| Formula | Symmetry | Method | Result |
|---|---|---|---|
| monoclinic AgBr₂F | Cm, monoclinic | ML-r2SCAN+rVV10 | me* 0.5 m0 |
| hexagonal SrZnIn₇Ag₄Au | P6̄m2, hexagonal | ML-r²SCAN | estimated electronic band gap 0.0 eV |